Surrogate-model predictions

We ran surrogate r²SCAN+rVV10 on Pm-3m PdCu3(111) on Pnnm FeAs2(001) (remark: this method failed a lab check: work of separation) and found that its work of separation is 2.53 J/m². We ran surrogate r²SCAN+rVV10 on Pm-3m HoTl(110) on Ia-3 Lu2O3(110) (remark: this method failed a lab check: work of separation) and found that its work of separation is 2 J/m². When I41/amd Mo2N(001) on Im-3m Mo(100) is calculated with surrogate r²SCAN+rVV10, the work of separation is 4.36 J/m². We ran surrogate r²SCAN+rVV10 on a CaSc2O4(001)/YOF(0001) junction and found that its work of separation is 1.04 J/m². We ran surrogate r²SCAN+rVV10 on a MoSi2(001)/hexagonal MoTe2(0001) junction (remark: this method failed a lab check: work of separation) and found that its work of separation is 0.63 J/m². When a Co2B(101)/SrHfO3(001) junction is calculated with surrogate r²SCAN+rVV10 (remark: this method failed a lab check: work of separation), the work of separation is 1.67 J/m². We ran surrogate r²SCAN+rVV10 on Pt(001) on top of La2SiO5(−101) (X1 oxyorthosilicate structure) (remark: this method failed a lab check: a work of adhesion's change between two substrates) and found that its work of separation is 1.18 J/m². When Au(001) on top of MoN(10−10) (δ-MoN structure) is calculated with surrogate r²SCAN+rVV10 (remark: this method has passed no lab check, and failed one on pairs that react), the work of separation is 1.81 J/m².